Machine-learning estimates, not calculations

Formula & Space group & Case & Method & Result \\
\hline
IGZO & P2/m & complex formed by substitutional Ca on the Zn site and substitutional Na on the In site, chemically ordered alloy & estimated HSE06 & binding energy for neutral pair from neutral constituents (positive = bound) 0.23 eV \\
rhombohedral LAO & - & complex formed by substitutional C on the Al site and substitutional P on the Al site & ML-predicted HSE06 & binding energy for $\mathrm{C_{Al}}$ (q = -2) + $\mathrm{P_{Al}}$ (q = 0) -> ($\mathrm{C_{Al}}$-$\mathrm{P_{Al}}$) (q = -2) (positive = bound) 0.82 eV \\